Estimated by a model fitted to DFT

crystal & method & remark & work of separation per unit area [J/m²] \\
\hline
ZrSiO₄(110)/BaSb₂O₆(112̄0) interface & ML-predicted r2SCAN+rVV10 & - & 1.34 \\
P63/mmc Cd(0001) on P-31c Ti6O(0001) & ML-predicted r2SCAN+rVV10 & - & 2.79 \\
Ag(111)/InGaAs₂(100) [zincblende (110)] interface & ML-predicted r2SCAN+rVV10 & this method failed a lab check: work of separation & 1.18 \\
Sb₂Se₃(101)/orthorhombic perovskite BaTiO₃(010) interface & ML-predicted r2SCAN+rVV10 & - & 0.52 \\
Pm-3m ScAl3(111) on P63/mmc Ru(10-11) & ML-predicted r2SCAN+rVV10 & - & 4.75 \\
Ti₂GaC(0001)/SbI₃(011̄2) interface & ML-predicted r2SCAN+rVV10 & this method failed a lab check: work of separation & 2.75 \\
HfIr₃(111)/SrGa₄O₇(100) interface & ML-predicted r2SCAN+rVV10 & this method failed a lab check: work of separation & 2.76 \\
NbIr₃(110)/NdSF(001) interface & ML-predicted r2SCAN+rVV10 & this method failed a lab check: work of separation & 2.2 \\